Machine-learning estimates for known or invented materials:

Ru$_3$Mo$_{12}$V$_8$Ta$_9$Sc$_4$ (space group I$\bar{4}$3m) by ML-r2SCAN => ΔE$_f$ -0.16 eV/atom
MnCuY$_2$O$_6$ (space group P$\bar{1}$) by ML-r²SCAN+rVV10 => ΔE$_f$ -2.78 eV/atom